At the ML-r²SCAN+rVV10 shifted to the HSE06 gap level, Bi4F2Ru (#87) shows a refractive index at 589 nm (across c) of 4.22.

At the ML-GGA-PBEsol level, FePd2Ti15 (P3m1) shows a magnetisation of 0.025 T.

At the ML-r²SCAN+rVV10 level, Cs2O2SeTi (#11) shows a distance to the next valence band of 0.029 eV.

At the ML-r²SCAN level, CdBeO2 (I-42d) shows a largest harvesting figure of 14.31 GPa.

According to ML-r²SCAN+rVV10, InLi3Po6Sc2 (#216) (evaluated at temperature T = 300 K) has a tunnelling percent of conductivity of 8.4.

According to ML-r²SCAN, the (01-12) surface of RaFe6Ge4 (R-3m) has a tensile surface stress averaged over directions of 0.93 N/m.

At the ML-r²SCAN level, AlMo3 (#63) shows a resistivity times mean free path along best axis of 10.8 ×10⁻¹⁶ Ω m².

According to ML-r²SCAN, AuNbTa (#107) has a resistivity times mean free path along worst axis of 14.3 ×10⁻¹⁶ Ω m².